Sr2Au6Si3 (P-62m), Au and Sr on each other's sites, charge: 0
functional: ML-r²SCAN
formation energy of a close antisite pair: 2.37 eV

GeNi2Si (Pmn2_1), single Ge ↔ Si site swap, charge: 0
functional: ML-r²SCAN
formation energy of a close antisite pair: 0.05 eV

NbMo (P4/mmm), Nb and Mo on each other's sites, charge: 0
functional: ML-r²SCAN
formation energy of a close antisite pair: 0.24 eV

Al3O6Sc (Cc), single Al ↔ Sc site swap, charge: 0
functional: ML-r²SCAN
formation energy of a close antisite pair: 0.16 eV

Fe3GaTi2 (P6_3/mmc), single Fe ↔ Ga site swap, charge: 0
functional: ML-r²SCAN
formation energy of a close antisite pair: 0.60 eV

CuDySi (P6_3/mmc), single Cu ↔ Si site swap, charge: 0
functional: ML-r²SCAN
formation energy of a close antisite pair: 1.09 eV

Cs2SrTe2 (Ibam), single Sr ↔ Cs site swap, charge: 0
functional: ML-r²SCAN+rVV10
formation energy of a close antisite pair: 0.75 eV

BiC2SbZr4 (P-6m2), single Bi ↔ Zr site swap, charge: 0
functional: ML-r²SCAN
formation energy of a close antisite pair: 4.38 eV

FeNbTe3 (P2_1/m), single Fe ↔ Nb site swap, charge: 0
functional: ML-r²SCAN+rVV10
formation energy of a close antisite pair: 1.51 eV

SeTeZn2 (I-42d), single Te ↔ Zn site swap, charge: 0
functional: ML-r²SCAN+rVV10
formation energy of a close antisite pair: 5.47 eV

Ge2K3Nb3O13 (Fmm2), single Nb ↔ K site swap, charge: 0
functional: ML-r²SCAN
formation energy of a close antisite pair: 4.09 eV

TiPd2 (Immm), Pd and Ti on each other's sites, charge: 0
functional: ML-r²SCAN
formation energy of a close antisite pair: 1.01 eV

Ru7Sc4Si6 (Im-3m), single Si ↔ Ru site swap, charge: 0
functional: ML-r²SCAN
formation energy of a close antisite pair: 1.33 eV

Ca6CoFe3Ga2O16 (Cmmm), single Ga ↔ Fe site swap, charge: 0
functional: ML-r²SCAN+U
formation energy of a close antisite pair: -0.02 eV

GeNa2S (P6_3/mmc), single Ge ↔ S site swap, charge: 0
functional: ML-r²SCAN
formation energy of a close antisite pair: 2.62 eV

O12WY6 (R-3), single Y ↔ W site swap, charge: 0
functional: ML-r²SCAN
formation energy of a close antisite pair: 1.73 eV

MgN4O8ZnZr6 (P2_1), single Mg ↔ O site swap, charge: 0
functional: ML-r²SCAN
formation energy of a close antisite pair: 6.35 eV

Nb2AlC (P63/mmc), Al and Nb on each other's sites, charge: 0
functional: ML-r²SCAN
formation energy of a close antisite pair: 2.63 eV

Al9Ca15Ce2Ni13 (Cmcm), single Al ↔ Ni site swap, charge: 0
functional: ML-r²SCAN
formation energy of a close antisite pair: 0.74 eV

CoCrPd6 (P4/mmm), single Co ↔ Cr site swap, charge: 0
functional: ML-r²SCAN
formation energy of a close antisite pair: 0.00 eV

Al3GaSb4 (P-43m), Ga and Al on each other's sites, charge: 0
functional: ML-r²SCAN+rVV10
formation energy of a close antisite pair: -0.08 eV

Cd2O13Pb2Ti2V2 (Pbam), single Pb ↔ Ti site swap, charge: 0
functional: ML-r²SCAN
formation energy of a close antisite pair: 1.91 eV

Ba3Ni3Sn2 (Pnma), single Ni ↔ Sn site swap, charge: 0
functional: ML-r²SCAN
formation energy of a close antisite pair: 1.45 eV

MgS4Y2 (Fd-3m), single Mg ↔ Y site swap, charge: 0
functional: ML-r²SCAN+rVV10
formation energy of a close antisite pair: 1.12 eV

GaNTi3 (Pm-3m), single Ga ↔ Ti site swap, charge: 0
functional: ML-r²SCAN
formation energy of a close antisite pair: 2.55 eV

PtSrZr2 (Cmcm), single Pt ↔ Zr site swap, charge: 0
functional: ML-r²SCAN
formation energy of a close antisite pair: 2.24 eV

N6Ni5Pd31W3 (Ibam), single N ↔ W site swap, charge: 0
functional: ML-r²SCAN
formation energy of a close antisite pair: 4.19 eV

Fe2Mo3O12 (R-3), Mo and Fe on each other's sites, charge: 0
functional: ML-r²SCAN+U
formation energy of a close antisite pair: 3.30 eV

CuS4Ti2 (Fd-3m), single Cu ↔ Ti site swap, charge: 0
functional: ML-r²SCAN
formation energy of a close antisite pair: 1.36 eV

calcium ferrite-type strontium scandate, single Sc ↔ Sr site swap, charge: 0
functional: ML-r²SCAN
formation energy of a close antisite pair: 2.69 eV

HgPb4 (I4/m), single Hg ↔ Pb site swap, charge: 0
functional: ML-r²SCAN
formation energy of a close antisite pair: 0.07 eV

MnBiF5 (Cmcm), Bi and Mn on each other's sites, charge: 0
functional: ML-r²SCAN+U
formation energy of a close antisite pair: 0.82 eV